Estimated by a model fitted to DFT

According to ML-predicted r2SCAN+rVV10, a L12 NbIr₃(100)/orthorhombic Na₂S₅(110) stack (remark: this method failed a lab check: work of separation) has a work of separation of 2.94 J/m².
At the ML-predicted r2SCAN+rVV10 level, a face-centered cubic Ag(111)/orthorhombic BaCl₂(001) stack (remark: this method failed a lab check: work of separation) shows a work of separation of 0.49 J/m².